Pt solute in hcp Co at 550 K / ML-r2SCAN / grain boundary segregation free energy -0.25 eV
hafnium (P63/mmc, No. 194), dilute limit of Se doping / ML-r2SCAN / solution energy relative to the elemental solute -0.31 eV
Ag3NiNbO5 (C2/m, No. 12) / ML-r2SCAN+rVV10 / compression modulus 127 GPa
P63/mmc Cr2AlC(0001) on I4/mmm TiH2(101), fit 2 / ML-r2SCAN+rVV10 (remark: this method failed a lab check) / work of interfacial separation 3.87 J/m²
Cu(111) deposited on LiTaO3(10−10) (lithium niobate structure) / ML-r2SCAN+rVV10 with HSE06 band edges / Schottky barrier height for electrons 1.46 eV
Ba3LaPt2 (C2/m) / ML-r2SCAN / Drude plasma frequency 2.05 eV
amorphous Si45Fe28Sc27 oxide / ML-r2SCAN with HSE06's shift (remark: a learned potential made the glass; this method failed a lab check) / estimated optical band gap Eg from the Tauc plot 4.67 eV
interface of In0.0625Ga0.9375As0.625Sb0.375 with MgS1−xSex (x = 0.875), strained to InP (001) / ML-HSE06+SOC (remark: this method failed a lab check) / band offset VBM(first layer) − VBM(second layer) 2.23 eV
94.7SiO2–5.3Sc2O3 glass (mol%) / an ML model of a learned potential / mass density ρm 2.27 g/cm^3
(105) Sr30Ca3Nb14Pt25 surface (I4mm, No. 107) / ML-PBEsol / E_surf 0.71 J/m²
amorphous Zr57La29Si14 oxide / ML-r2SCAN+rVV10 (remark: a learned potential made the glass) / formation energy E_f -3.62 eV/atom
bismuth monochloride (C2/m, No. 12) / ML-r2SCAN+rVV10 / average electron effective mass 0.250 m₀
W3Sc gate electrode on a-HfSiO4 / ML-r2SCAN (remark: a learned potential made the glass) / unrelaxed W_sep 2.57 J/m²
Ta3V3As2Si (P3) / ML-r2SCAN / room-temperature resistivity 94 μΩ cm
Ta5Si3/Ga2AsSb(110) Schottky junction / ML-r2SCAN / interface energy per unit area 1.36 J/m²
Nb3Au/AlN(10-10) Schottky junction / ML-r2SCAN / interface energy per unit area 2.13 J/m²